ML-r2SCAN+rVV10 gives a film of PbSe(100) [Fm-3m] on BiVO4(010) [C2/c] (remark: this method failed a lab check) a work of separation of 0.5 J/m².